{"formula": "1L-ZrSe2 contacted by HfSiS", "xc": "ML-r2SCAN+rVV10", "work of separation without relaxation [J m⁻²]": 0.27}
{"formula": "O6 Sc2 Se1", "sg": "Pnnm", "case": "(101) facet, from the bulk band edges", "xc": "ML-HSE06", "ionization energy [eV]": 8.14}
{"formula": "breathing pyrochlore CuInCr4S8", "case": "Cr-on-S antisite defect, in the growth limit that most favours this defect", "xc": "ML-r2SCAN+rVV10 with HSE06 band edges", "remark": "further charges may be stable", "E_form (E_F at midgap) [eV]": 2.91}
{"formula": "As2 S1 Se2", "sg": "C2/m", "case": "(100) facet", "xc": "ML-r2SCAN+rVV10", "ionization energy [eV]": 5.36}
{"formula": "a-Si-Al-O-N (cation ratio Si:Al = 91:9, N/(N+O) = 0.23)", "xc": "ML-r2SCAN", "remark": "a learned potential made the glass", "formation energy per atom (ΔE_f) [eV/atom]": -2.41}
{"formula": "Ag1 Cl3 Mn2 S1 Ti1", "sg": "P-1", "xc": "ML-HSEsol", "predicted band gap [eV]": 1.82}
{"formula": "junction between AlGaSb (68.75% Al) and cadmium sulfide, pseudomorphic on GaAs(001)", "xc": "ML-HSE06 + SOC", "remark": "this method failed a lab check", "E_c(CdS) - E_c(Al0.6875Ga0.3125Sb) [eV]": -0.63}
{"formula": "In", "sg": "I4/mmm", "case": "dilute Pd solute", "xc": "ML-r2SCAN", "solution energy referenced to the solute's elemental chemical potential [eV]": -0.47}